According to ML-DFT-r2SCAN, I-doped Co at 800 K has a grain boundary segregation free energy of -1.25 eV.
At the ML-DFT-r2SCAN level, Hg-doped Ni at 500 K shows a grain boundary segregation free energy of -0.81 eV.